compound & symmetry & system & functional & result \\
\hline
(01-11)-oriented La2Ga2Al surface & P-3m1 & - & ML-RPBE & DFT (RPBE) adsorption energy for C* 2.29 eV \\
(10-14)-oriented TlGa(BO3)2 surface & R-3 & - & an ML model of the study of adsorption in HSE06+D4 (starting from r²SCAN's structures) & E_ads of H2O (HSE06+D4) -1.13 eV \\
(01-15)-oriented Hf2ThN2 surface & R-3m & - & ML-BEEF-vdW, on RPBE's structures & energy of adsorption Ead of oxygen at the BEEF-vdW level -3.33 eV \\
(010)-oriented CuInZrTe4 surface & Pc & - & ML-RPBE & DFT (RPBE) adsorption energy for H* 0.56 eV \\
(103)-oriented HfVN2 surface & Pnma & - & ML-BEEF-vdW, on RPBE's structures & energy of adsorption Ead of nitrogen at the BEEF-vdW level -1.20 eV \\
(130)-oriented Ni3SnC surface & Cmcm & - & an ML model of the study of adsorption in HSE06 (starting from r²SCAN's structures) & Ead of O using HSE06 0.42 eV \\
(10-2)-oriented Ba6Al8Pd9Pt surface & P2/m & - & ML-r²SCAN & energy of adsorption of CO (r²SCAN meta-GGA) -1.30 eV \\
(001)-oriented Mg2CaSn4 surface & I4/mmm & - & ML-RPBE & DFT (RPBE) adsorption energy for O* -0.43 eV \\
SrCa2In6C6 & P-3m1 & (0001) surface & an ML model of the study of adsorption in HSE06+D4 (starting from r²SCAN's structures) & ΔE_ads of H (HSE06-D4) -0.43 eV \\
Tb2RhN4 & Ibam & (010) surface & ML-RPBE & DFT (RPBE) adsorption energy for H* -0.57 eV \\
Pr3InN & Pm-3m & (100) surface & ML-r²SCAN & energy of adsorption of OH (r²SCAN meta-GGA) -2.54 eV \\
(102)-oriented CaYAuGa surface & P4mm & - & ML-r²SCAN & r²SCAN ΔE_ads(H) -0.67 eV \\
Zn3SiB4 & I-4 & (100) surface & ML-r²SCAN & energy of adsorption of NH3 (r²SCAN meta-GGA) -1.06 eV \\
(021)-oriented Sr2GaTiS5 surface & Cmc21 & - & ML-RPBE & DFT (RPBE) adsorption energy for H* 0.07 eV \\
Ba8La4Ga3Rh3 & P2/m & (10-1) surface & ML-RPBE & DFT (RPBE) adsorption energy for S* -2.97 eV \\
(114)-oriented TiCuPt surface & I4/mmm & - & ML-RPBE & DFT (RPBE) adsorption energy for O* -1.45 eV \\